Estimated by a model fitted to DFT

## cubic In₂O₃, W-Br pair (WIn–BrO)
ML-HSE06 results
remark: shallow levels aren't counted
charge-state transition level (3+/2+) under the CBM: 0.3 eV

## wurtzite GaN, P-Cu pair (PN–CuGa)
ML-estimated HSE06 results
remark: shallow levels aren't counted
charge-state transition level (-/2-) under the CBM: 1.02 eV

## 4H-SiC in P63mc, Ga on Si's site next to O on Si's site
estimated HSE06 results
remark: shallow levels aren't counted
charge-state transition level (+/0) under the CBM: 2 eV

## c-BN, Na-H pair (Naᵢ–Hᵢ)
estimated HSE06 results
remark: shallow levels aren't counted
charge-state transition level (2+/0) under the CBM: 2.77 eV

## monoclinic HfO2 in P21/c, Ba on Hf's site next to Te on O's site
surrogate HSE06 results
remark: shallow levels aren't counted
charge-state transition level (2+/0) under the CBM: 3.5 eV

## 2H-MoS₂, Se-B pair (SeS–BMo)
surrogate HSE06 results
remark: shallow levels aren't counted
charge-state transition level (-/2-) under the CBM: 0.75 eV

## α-SnO, vacancy-Mg pair (VSn–MgSn)
surrogate HSE06 results
remark: shallow levels aren't counted
charge-state transition level (0/2-) under the CBM: 0.57 eV

## zinc-blende GaAs in F-43m, Hf on Ga's site next to S on As's site
estimated HSE06 results
remark: shallow levels aren't counted
charge-state transition level (2+/0) under the CBM: 0.31 eV

## diamond cubic Si in Fd3̄m, Mn-Mg pair (Mnᵢ–Mg_{Si})
ML-predicted HSE06 results
remark: shallow levels aren't counted
charge-state transition level (+/0) under the CBM: 0.64 eV

## beta-Ga₂O₃, F-Mg pair (Fᵢ–Mg_{Ga})
surrogate HSE06 results
remark: shallow levels aren't counted
charge-state transition level (-/2-) under the CBM: 2.31 eV

## HfZrO₄ (hafnium zirconium oxide) in Pc, Mn-La pair (MnHf–LaZr), chemically ordered alloy
ML-predicted HSE06 results
remark: shallow levels aren't counted
charge-state transition level (2+/+) under the CBM: 5.03 eV

## low quartz (SiO₂), Y-B pair (YSi–BSi)
estimated HSE06 results
remark: shallow levels aren't counted
charge-state transition level (-/2-) under the CBM: 3.81 eV